Estimated by a model fitted to DFT

Calculations on cubic MnSe(100) deposited on trigonal Er2O2Se(01-11) with ML-r2SCAN+rVV10 yield an interface separation energy of 1 J/m². Calculations on face-centered cubic Rh(111) deposited on tetragonal CaO2(001) with ML-r2SCAN+rVV10 (remark: this method failed a lab check: work of separation) yield an interface separation energy of 3.78 J/m². Calculations on cubic BaNbO3(111) deposited on cubic NbC(100) with ML-r2SCAN+rVV10 yield an interface separation energy of 2.13 J/m². With ML-r2SCAN+rVV10, we obtain for ilmenite-type CaSnO3(01-12) deposited on tetragonal Si3Ge(210) [diamond structure (310)] an interface separation energy of 1.87 J/m². With ML-r2SCAN+rVV10, we obtain for a CuAu(101) coating on TiAl-terminated Ti3AlN(111) (remark: this method has passed no lab check, and failed one on pairs that react) a work of interfacial separation per unit area of 3.65 J/m². With ML-r2SCAN+rVV10, we obtain for cubic TmAu(110) deposited on orthorhombic Ir2Si(100) an interface separation energy of 3.83 J/m². Calculations on Pm-3m YbHg(100) on P213 FeSi(110) with ML-r2SCAN+rVV10 (remark: this method failed a lab check: work of separation) yield an interface separation energy of 2.8 J/m². Calculations on Im-3m Cr(110) on P42/mnm CrO2(101) with ML-r2SCAN+rVV10 yield an interface separation energy of 3.61 J/m². With ML-r2SCAN+rVV10, we obtain for tetragonal Ta3B2(110) deposited on orthorhombic CaBr2(110) (remark: this method failed a lab check: work of separation) an interface separation energy of 0.64 J/m². With ML-r2SCAN+rVV10, we obtain for a La(001) coating on ZrSi(111) (remark: this method has passed no lab check, and failed one on pairs that react) a work of interfacial separation per unit area of 2.25 J/m². With ML-r2SCAN+rVV10, we obtain for tetragonal Cu2ZnSiTe4(001) deposited on rhombohedral RbTmO2(0001) an interface separation energy of 0.29 J/m². Calculations on B2 SmRh(100) deposited on A15 Nb3Te(110) with ML-r2SCAN+rVV10 yield an interface separation energy of 4.54 J/m². With ML-r2SCAN+rVV10, we obtain for Cmcm ZrSi(001) on P-3m1 PtSe2(0001) an interface separation energy of 1.23 J/m². With ML-r2SCAN+rVV10, we obtain for cubic MgAu(111) deposited on 3C-Ag(111) an interface separation energy of 2 J/m². With ML-r2SCAN+rVV10, we obtain for rhombohedral Y2C(0001) deposited on tetragonal CuInS2(101) (remark: this method failed a lab check: work of separation) an interface separation energy of 2.62 J/m². Calculations on rutile-type IrO2(110) deposited on α-V3S(110) with ML-r2SCAN+rVV10 yield an interface separation energy of 4.21 J/m². Calculations on Pm-3m NdB6(111) on P-3m1 Ti2O(10-10) with ML-r2SCAN+rVV10 yield an interface separation energy of 4.03 J/m². Calculations on cubic TaC(100) deposited on orthorhombic Ag2BaSnS4(001) with ML-r2SCAN+rVV10 (remark: this method failed a lab check: work of separation) yield an interface separation energy of 0.85 J/m². With ML-r2SCAN+rVV10, we obtain for R-3m Sb2Te3(0001) on P21/m HfS3(001) an interface separation energy of 0.3 J/m². With ML-r2SCAN+rVV10, we obtain for a Ni(111) coating on YTaO4(−111) (remark: this method failed a lab check: a work of adhesion's change between two substrates) a work of interfacial separation per unit area of 1.29 J/m². Calculations on orthorhombic ZrSi(001) deposited on palmierite-type Ba3P2O8(0001) with ML-r2SCAN+rVV10 (remark: this method failed a lab check: work of separation) yield an interface separation energy of 0.87 J/m². With ML-r2SCAN+rVV10, we obtain for hexagonal Sc5Si3(0001) deposited on hexagonal NiSb(10-10) an interface separation energy of 2.34 J/m². With ML-r2SCAN+rVV10, we obtain for rutile-type RuO2(100) deposited on tetragonal MnO2(110) (remark: this method failed a lab check: work of separation) an interface separation energy of 1.5 J/m². Calculations on rhombohedral TlErS2(0001) deposited on cubic HfO2(111) with ML-r2SCAN+rVV10 yield an interface separation energy of 0.22 J/m². With ML-r2SCAN+rVV10, we obtain for orthorhombic Nb2B3(010) deposited on orthorhombic NiGe(001) an interface separation energy of 3.55 J/m². With ML-r2SCAN+rVV10, we obtain for cubic ScAs(100) deposited on cubic TiW(100) [bcc (100)] an interface separation energy of 2.24 J/m². Calculations on cubic CdTe(100) deposited on orthorhombic RuSb2(110) with ML-r2SCAN+rVV10 yield an interface separation energy of 0.52 J/m². Calculations on cubic Laves phase PrMg2(100) deposited on stannite-type Cu2CdGeTe4(001) with ML-r2SCAN+rVV10 (remark: this method failed a lab check: work of separation) yield an interface separation energy of 2.2 J/m². With ML-r2SCAN+rVV10, we obtain for R32 Ni3S2(01-12) on P63/mcm Hf5Si3(10-10) an interface separation energy of 4.13 J/m². Calculations on tetragonal CoSn2(101) deposited on C11b TaNi2(001) with ML-r2SCAN+rVV10 yield an interface separation energy of 3.17 J/m². Calculations on cubic Ir(100) deposited on 3R-CuCrO2(01-12) with ML-r2SCAN+rVV10 (remark: this method failed a lab check: work of separation) yield an interface separation energy of 2.19 J/m². With ML-r2SCAN+rVV10, we obtain for a Li(110) coating on Sr-terminated SrMoO3(001) (remark: this method has passed no lab check, and failed one on pairs that react) a work of interfacial separation per unit area of 1.06 J/m².